Estimates, from a fitted model

Columns: ML-estimated volume per atom [Å^3]; ML-estimated energy of formation [eV per atom]; ML-estimated thermal conductivity [W/mK]; ML-estimated incompressibility [GPa]; ML-estimated shear modulus G [GPa]
GaNiCCl₄O, 23.5, -1.01, 1.76, 13.4, 7.4
CaZrS₂.₉O₀.₁, 21.4, -2.08, 1.59, 76, 38.7
AlP₇Zn₉, 18.41, -0.42, 3.41, 77, 40.0
RbH₂TeNO₃, 14.66, -1.01, 0.85, 22.5, 11.7
AsCsEu, 38.0, -1.01, 1.04, 20.0, 11.0
AgCl₄InO₁₂, 15.42, -0.26, 1.27, 20.1, 10.2
RbInBr₄, 36.9, -1.40, 0.58, 10.4, 5.1
AuICl₂F₆, 19.06, -1.09, 0.81, 12.9, 6.8